Compound	Space group	Method	Long-wavelength limit of the optical refractive index n∞
C32H32N2O2	P-1, no. 2	ML-r2SCAN+rVV10 shifted to the HSE06 gap	1.85